Learned estimates of DFT results for materials that may not exist

Na24PuV5O30 in P-1 by ML-r2SCAN+U => energetic preference for ferromagnetism over the lowest-lying alternative ordering 1 meV per magnetic atom
Ti2PSe2 in R-3m by ML-r2SCAN+rVV10 => λ at the reflectance dip 578 nm
Ba4Zn7NiAg in Pmm2 by ML-DFT-r2SCAN => bulk modulus (K) 32 GPa
Hf4O7 in P1 by ML-DFT-HSE06 => electronic contribution to the polarizability 19.9 Å³ per formula unit
Tc4CN in P-6m2 by ML-DFT-r2SCAN => density of states at the Fermi energy 0.422 per eV per atom
CrMnAlB2 in Amm2 by ML-DFT-r2SCAN => reflectance at 650 nm 50.0 %
platinum(II) oxide (PtO) in R-3m by ML-r2SCAN+rVV10 => volume per atom 12.5 Å³ per atom
K2Ac2Ti3O10 in I4/mmm by ML-r2SCAN+rVV10 => in-plane electron effective mass m*ab 0.39 m0